{"formula": "C17H12I2O", "sg": "P-1", "xc": "ML-r2SCAN+rVV10", "heat of formation [eV/atom]": 0.02}
{"formula": "non-crystalline Ga0.91Mg0.09O1.058N0.265", "xc": "ML-r2SCAN", "remark": "a learned potential made the glass", "per-atom formation energy [eV/atom]": -1.95}
{"formula": "Ta(110) on top of NbB(111)", "xc": "ML-r2SCAN+rVV10", "remark": "this method failed a lab check", "work of separation [J/m^2]": 4.97}
{"formula": "KTa0.75Nb0.25O3/PbHf0.25Ge0.75O3 heterojunction (substrate: SrTiO3(001))", "xc": "an ML model of a dielectric-dependent hybrid + SOC", "remark": "this method failed a lab check", "conduction band offset Ec(PbHf0.25Ge0.75O3) − Ec(KTa0.75Nb0.25O3) [eV]": 0.45}
{"formula": "Ga12GeS20(111) surface", "sg": "Cmmm", "xc": "ML-r2SCAN", "ionization potential [eV]": 6.04}
{"formula": "YHfBi", "sg": "I4/mmm", "xc": "ML-r2SCAN+rVV10", "plasma energy ħω_p [eV]": 3.21}
{"formula": "HfGa2/F-terminated diamond(111) metal-semiconductor junction", "xc": "ML-r2SCAN with HSE06 band edges", "remark": "this method failed a lab check", "electron barrier height [eV]": 0.44}
{"formula": "non-crystalline Al0.57Si0.43O0.858N0.572", "xc": "ML-r2SCAN+rVV10", "remark": "a learned potential made the glass", "elastic modulus [GPa]": 173}